{"formula": "C12H9ClN4O3", "sg": "Cc, no. 9", "xc": "ML-r2SCAN+rVV10", "estimated bandgap energy [eV]": 2.28}
{"formula": "Zr4Mn8AlGa2Mo", "sg": "P4, no. 75", "xc": "ML-r²SCAN", "estimated bandgap energy [eV]": 0.00}